At the ML-DFT-r2SCAN level, Ba3V2Si2 in Immm shows a room-temperature resistivity of 140 uOhm cm.

According to ML-DFT-r2SCAN, Y6HfAl2H5 in Pm-3m has a room-temperature resistivity of 62 uOhm cm.

According to ML-DFT-PBEsol, CsC7Te in Amm2 has a room-temperature resistivity of 11.3 uOhm cm.

At the ML-DFT-r2SCAN level, Ba3ZrSiSn3Sb4 in Cm shows a room-temperature resistivity of 69 uOhm cm.

According to ML-PBEsol+SOC, Ga3Al in Pm-3m has a room-temperature resistivity of 6.9 uOhm cm.

According to ML-DFT-PBEsol, WAl3 in P-6m2 has a room-temperature resistivity of 16.1 uOhm cm.

At the ML-DFT-r2SCAN level, ScCu2In in Fm-3m shows a room-temperature resistivity of 13.7 uOhm cm.

According to ML-DFT-PBEsol, Mn15Al7Pt9 in Cmcm has a room-temperature resistivity of 87 uOhm cm.

At the ML-DFT-r2SCAN level, Sc5Se2Te2 in Cmce shows a room-temperature resistivity of 159 uOhm cm.

At the ML-DFT-r2SCAN level, SmRu2B2 in Pmmm shows a room-temperature resistivity of 48 uOhm cm.

According to ML-DFT-PBEsol, Ti4RuGe in P-3m1 has a room-temperature resistivity of 78 uOhm cm.

According to ML-PBEsol+SOC, ThPd2Ge2 in I4/mmm has a room-temperature resistivity of 23.7 uOhm cm.

According to ML-DFT-r2SCAN, PaOs3 in Pm-3m has a room-temperature resistivity of 15.8 uOhm cm.

According to ML-DFT-r2SCAN, Zr2Nb9Ru in Pmm2 has a room-temperature resistivity of 43.3 uOhm cm.

According to ML-DFT-r2SCAN, Ti3SnN in Cmcm has a room-temperature resistivity of 40.2 uOhm cm.

According to ML-DFT-r2SCAN, ZrCu2Zn in Fm-3m has a room-temperature resistivity of 20.8 uOhm cm.